compound	method	interfacial energy [J/m^2]
BAs(110)–Zr2Pd interface	ML-r2SCAN	-0.14
InGaAs2(110)–Au interface	ML-r2SCAN	0.50
LaOs2 on CdS(000-1)	ML-r2SCAN	-2.00
PtIn2 on Ga2AsSb(110)	ML-r2SCAN	0.72
InAs(110)–YTe interface	ML-r2SCAN	-0.33
ZnO(10-10)–V5Si3 interface	ML-r2SCAN	1.49
CdS(10-10)–YSe interface	ML-r2SCAN	-1.37
Ti3Cu4 on 4H-SiC(0001)	ML-r2SCAN	1.10
CdTe(110)–Y5Si3 interface	ML-r2SCAN	-0.74
ZnTe(001)–BePd interface	ML-r2SCAN	0.93
BP(001)–HfGa3 interface	ML-r2SCAN	1.30
Si(111)–Pt3Zn interface, with Y segregated at the interface	ML-r2SCAN	-1.76
diamond(110)–Nb4N5 interface	ML-r2SCAN	4.38
InP(110)–Pd5B2 interface	ML-r2SCAN	0.38
Si(001)–TiSe interface, with Hf segregated at the interface	ML-r2SCAN	0.90
F-terminated diamond(001)–Cr3Si interface	ML-r2SCAN	-1.25